Properties predicted by machine learning:

Calculations on CuAlSe2(103) on top of ZnO(10-10), fit 3 with ML-r2SCAN+rVV10 with HSE06 band edges yield a valence band offset Ev(CuAlSe2) − Ev(ZnO) of 1.75 eV.

Calculations on AlN(0001)B covered by Pt2Si(100), fit 3 with ML-r2SCAN+rVV10 with HSE06 band edges (remark: this method failed a lab check) yield a Schottky barrier height for electrons of 2.91 eV.

Calculations on Na2PtS2 (sodium platinum sulfide) [Cmc2_1, orthorhombic] with ML-r2SCAN+rVV10 yield an average LTC at room temperature excluding isotope scattering, from r2SCAN Boltzmann transport calculations of 3.16 W/m·K.

With an ML model of the study of adsorption in HSE06 (starting from r2SCAN+rVV10's structures), we obtain for a (0001)-oriented surface of intermetallic HfSn3 [P6_3/mmc, hexagonal] a HSE06 adsorption energy of S of -1.37 eV.

Calculations on the (01-12) surface of LaCuO2 [R-3m] with ML-r2SCAN+U yield a surface energy σ of 0.63 J/m^2.

Calculations on Li3Y3CoSi3Ge3 [Imm2] with ML-DFT-r2SCAN yield a formation energy of -0.65 eV atom⁻¹.

With ML-DFT-PBEsol, we obtain for the (001) surface of Al4Ga3CuSn2Pd6 [P1] a work function Φ of 4.53 eV.

With ML-DFT-r2SCAN, we obtain for BaCu2S2 (barium copper sulfide) [Pnma, orthorhombic] (300 K) an isotopically pure κph of 1.25 W/m·K.

Calculations on a (110)-oriented surface of CaBa2S3 (calcium barium sulfide) [Pmmn, orthorhombic] (from the bulk band edges) with ML-DFT-HSE06 yield a VBM depth below vacuum of 4.99 eV.

With ML-DFT-r2SCAN, we obtain for a (10-1)-oriented surface of lanthanum disilicate (La2Si2O7) [P1, triclinic] a VBM depth below vacuum of 6.19 eV.

Calculations on P213 RuSi(100) on P-3m1 Rb2PtC2(11-20), fit 2 with ML-r2SCAN+rVV10 (remark: this method failed a lab check) yield a work of separation (WoS) of 1.35 J/m^2.

With ML-DFT-r2SCAN, we obtain for a (100)-oriented surface of europium hexaboride (EuB6) [Fdd2, orthorhombic] a work function Φ of 3.51 eV.

With ML-r2SCAN+rVV10, we obtain for B16TeSe15 [Cm] a shear modulus G of 37.1 GPa.

With ML-r2SCAN0, we obtain for Al2GaCoB4O12 [P3, trigonal] a formation energy of -2.63 eV atom⁻¹.

With ML-r2SCAN+rVV10, we obtain for La2Zr2O7(110)/Mo2N(001) (remark: this method failed a lab check) a work of separation (WoS) of 1.27 J/m^2.

With ML-r2SCAN+rVV10, we obtain for F12H6Br2Cu2FeN8 [C2/c, monoclinic] an effective mass of electrons of 18.2 m0.